Predictions of a model fitted to DFT for real and hypothetical materials (not first-principles results):

compound & method & remark & n-type SBH [eV] \\
\hline
monolayer MoSSe (S side down) on Cu3Au(111) & ML-r2SCAN+rVV10 with HSE06 band edges & this method failed a lab check & 0.39 \\
Cu(111)/single-layer GeS junction & ML-r2SCAN+rVV10 with HSE06 band edges & this method failed a lab check & 0.99 \\
CoSi2(111)/single-layer PdSe2 junction & ML-r2SCAN+rVV10 with HSE06 band edges & this method failed a lab check & 1.02 \\
Pt(110)/single-layer BiOI junction & ML-r2SCAN+rVV10 with HSE06 band edges & this method failed a lab check & -0.31 \\
monolayer GaTe on AuAl2(111) & ML-r2SCAN+rVV10 with HSE06 band edges & this method failed a lab check & 0.56 \\
Co(10-10)/single-layer WSSe (S side down) junction & ML-r2SCAN+rVV10 with HSE06 band edges & this method failed a lab check & 0.56 \\
Zr(10-10)/single-layer ZrS2 junction & ML-r2SCAN+rVV10 with HSE06 band edges & this method failed a lab check & 0.61 \\
Ni(100)/single-layer α-In2Se3 (tetrahedral In down) junction & ML-r2SCAN+rVV10 with HSE06 band edges & this method failed a lab check & 0.23 \\
monolayer GeS on Ru(0001) & ML-r2SCAN+rVV10 with HSE06 band edges & this method failed a lab check & 0.87 \\
Pb(100)/single-layer GeS junction & ML-r2SCAN+rVV10 with HSE06 band edges & this method failed a lab check & 0.88 \\
CoSi2(111)/single-layer MoSSe (S side down) junction & ML-r2SCAN+rVV10 with HSE06 band edges & this method failed a lab check & 0.77 \\
PdTe2/single-layer InSe junction & ML-r2SCAN+rVV10 with HSE06 band edges & this method failed a lab check & 0.66 \\
monolayer Sb2Te3 on Ru(10-10) & ML-r2SCAN+rVV10 with HSE06 band edges & this method failed a lab check & -0.13 \\
Os(0001)/single-layer phosphorene junction & ML-r2SCAN+rVV10 with HSE06 band edges & this method failed a lab check & 0.45 \\
HfSiS/single-layer phosphorene junction & ML-r2SCAN+rVV10 with HSE06 band edges & this method failed a lab check & 0.79 \\
TiN(110)/single-layer h-BN junction & ML-r2SCAN+rVV10 with HSE06 band edges & this method failed a lab check & 1.42 \\